Estimates, from a fitted model

# ML-estimated enthalpy of formation [eV/atom]; ML-estimated Young's modulus [gigapascals]; ML-estimated shear modulus [GPa]; ML-estimated volume per atom [Å³]
CsAuBr₄ -0.88 12.3 4.68 35.5
Fe₂NiS₄ -0.53 99 38.7 15.65
KZnBr3 -1.53 18.3 7.0 31.0
H₇I₃O₂ -0.66 13.7 5.5 17.54
VRu₇ (I4/mmm) -0.05 421 163 13.63
Bi₂S₄O₁₅ -1.41 57 23.8 13.64
CdH₄Cl₂O₂ -1.14 27.4 10.5 13.60
DyFO -4.22 188 72 13.18